Please note that all values here are machine-learned estimates of the indicated method's results, not actual calculations or measurements. Some random noise has been added.

[ML-HSE06] The sequential binding energy (energy with which the preformed neutral cluster holds one further neutral interstitial) for the complex formed when an interstitial carbon atom joins the dopant-decorated vacancy AsV in diamond-cubic Ge is 4.04 eV.
ML-HSE06 puts the sequential binding energy (energy with which the preformed neutral cluster holds one further neutral interstitial) for the complex formed when the N_i defect joins a vacancy decorated with four Ga on adjacent substitutional sites in diamond cubic elemental silicon at 3.7 eV.
Result for substitutional Fe neighboring substitutional O in diamond-cubic Ge (Fd3̄m), ML-HSE06 level, complex binding energy for neutral pair from neutral constituents (> 0 is attractive): 1.33 eV.
In the case of Cl on Ge's site next to vanadium on Ge's site in diamond-cubic Ge (Fd-3m), the E_bind (> 0 is attractive) for neutral pair from neutral constituents from ML-HSE06 is 1.6 eV.
In the ML-HSE06 description of the Al_Si-S_i complex in zincblende Si0.5Ge0.5 (an ordered alloy), the binding energy (neutral defects, positive = bound) is 0.9 eV.
In this work, the binding energy E$_{b}$ (positive = bound) for neutral defects for the (S$_\text{Ge}$–F$_\text{i}$) defect complex in zincblende Si$_{0.5}$Ge$_{0.5}$ (F$\bar{4}$3m, #216, an ordered alloy) at the ML-HSE06 level is 2.6 eV.
Property: pairing energy for neutral pair from neutral constituents (positive if bound); system: Au on Si's site next to O on Si's site in diamond cubic Si (Fd-3m); ML-HSE06 value: about 2.0 eV.
In this work, the interstitial detachment energy (cost of moving the added interstitial far from the cluster, all species neutral) for an interstitial fluorine atom bound to the Si3V complex in Ge at the ML-HSE06 level is about 2.3 eV.
We report the ML-HSE06 binding energy (positive if they attract) (between neutral defects) for Br on Si's site next to interstitial Ru in diamond cubic Si (Fd-3m) as 1.96 eV.
ML-HSE06 | tin incorporated on the silicon sublattice complexed with aluminum incorporated on the germanium sublattice in zinc-blende Si0.5Ge0.5 (atomically ordered alloy) | binding energy (positive if they attract) (between neutral defects) | -0.2 eV
ML-HSE06 puts the binding energy Eb (neutral defects, positive if bound) for Liᵢ-Hᵢ in Si at 1.07 eV.
The ML-HSE06 number for the total complex binding energy (summed formation energies of the neutral constituents minus that of the neutral cluster) of a complex of one vacancy and one Mg and one Bi on adjoining lattice sites in diamond-cubic Ge is 3.74 eV.
